Predictions of a model fitted to DFT (not first-principles results).

Task: estimate the ML-r2SCAN+SOC result for Na2PaTaO6 (Fm-3m, No. 225).
Answer: conduction-band spin splitting 0.0 meV

Q: What does ML-DFT-r2SCAN give for SrCaAg (C2/m)?
A: The volume-specific absorption cross-section σ<sub>abs</sub>/V of a small sphere in H₂O (700–1350 nm) is 5.93 μm²/μm³.

Task: estimate the ML-r2SCAN+rVV10 and r2SCAN result for K<sub>2</sub>In<sub>4</sub>Ge<sub>3</sub>Te<sub>6</sub> (Amm2, #38).
Answer: maximum TSM electromechanical coupling k² 2.7 %

Task: estimate the ML-DFT-r2SCAN result for AgLaCr4S8 (F-43m) (at 300 K).
Answer: median v<sub>g</sub> of heat-carrying phonons 2.28 km s⁻¹

Q: What does ML-DFT-r2SCAN give for Y<sub>2</sub>TaB<sub>2</sub> (C2/c, #15)?
A: The absorptive part of the interband relative permittivity at 0.75 eV is 35.1.

Q: What does ML-DFT-r2SCAN give for LiGe<sub>8</sub> (Fddd, #70)?
A: The 66 component of the elastic stiffness tensor in Voigt notation is 43.2 GPa.

Q: What does ML-r2SCAN+rVV10 give for Li<sub>2</sub>HgSnSe<sub>4</sub> (Pna2<sub>1</sub>, #33)?
A: The total magnetic moment per atom is 0.000 μB per atom.

Task: estimate the ML-DFT-r2SCAN result for NaSm2GaO5 (P21/c).
Answer: average ħω_LO 60.4 meV

Q: What does ML-DFT-r2SCAN give for CaLaScCu (P2/m, #10)?
A: The reflectance at 550 nm is 59.4 %.

Q: What does ML-DFT-r2SCAN give for HfNi<sub>4</sub>Rh (F-43m, #216)?
A: The saturation magnetization is 0.291 T.

Task: estimate the ML-r2SCAN+rVV10 result for Sr4SbAs2 (I-42d).
Answer: absorptive part ε<sub>2</sub> of the complex permittivity for 633 nm light 0.1

Task: estimate the ML-r2SCAN+rVV10 result for ordered Cd<sub>0.8</sub>Mg<sub>0.2</sub>S (Ima2, #46) (300 K).
Answer: thermal diffusivity α (lattice only) 4.3 mm²/s

Q: What does ML-r2SCAN+rVV10 give for the Pd(001)/NbC(001) interface?
A: The interfacial distance is 2.05 Å.

Q: What does ML-r2SCAN+rVV10 give for Fe2PdS4 (Cmmm) (remark: probably metallic, and in good metals electrons carry most of the heat)?
A: The minimal lattice thermal conductivity (k<sub>min</sub>) is 0.788 W/(m·K).

Q: What does ML-r2SCAN+rVV10 give for Ag<sub>3</sub>TeSe<sub>3</sub>Cl (R3m, #160)?
A: The density-of-states mass m<sub>d</sub>* for holes is 1.28 m₀.

Task: estimate the ML-DFT-r2SCAN result for Co<sub>3</sub>Pd<sub>2</sub>Rh (Fddd, #70).
Answer: Fermi-level spin polarization -63 %

Q: What does ML-r2SCAN+rVV10 give for In8Ga4Sb9As3 (P1)?
A: The vibrational Helmholtz free energy at 298 K is -47 meV atom⁻¹.

Task: estimate the ML-DFT-r2SCAN result for SbO2 (C2/c).
Answer: ⟨ω<sub>ph</sub>⟩ 370 1/cm

Q: What does ML-r2SCAN with HSE06 band edges give for an As-for-Se substitution in Cu<sub>2</sub>B<sub>2</sub>SeS<sub>3</sub> (C2, #5) (defect formation energy minimized over growth conditions) (remark: further charges may be stable)?
A: The formation energy E<sub>f</sub> of the defect with charge -1 for a Fermi level at the top of the valence band is 1.91 eV.

Q: What does ML-DFT-r2SCAN give for Na<sub>2</sub>Ba<sub>3</sub>Si<sub>6</sub>O<sub>16</sub> (P-1, #2)?
A: The Debye temperature (Θ<sub>D</sub>) is 394 K.

Q: What does ML-DFT-r2SCAN give for Sc4ON3 (Pm-3m)?
A: The longitudinal speed of sound is 9.81 km s⁻¹.

Q: What does ML-r2SCAN+rVV10 give for Y<sub>2</sub>PtTe (R-3m, #166)?
A: The reflectance at 450 nm is 31.5 %.

Task: estimate the ML-r2SCAN+rVV10 result for the (001) ZnGa<sub>2</sub>SnAs<sub>4</sub> surface (I-42m, #121).
Answer: mean tensile surface stress (τ<sub>11</sub> + τ<sub>22</sub>)/2 0.14 N/m

Q: What does ML-DFT-r2SCAN give for Y<sub>10</sub>Fe<sub>5</sub>Co<sub>18</sub>Au<sub>3</sub> (C2/m, #12)?
A: The RMS Fermi velocity is 2.61 ×10⁵ m/s.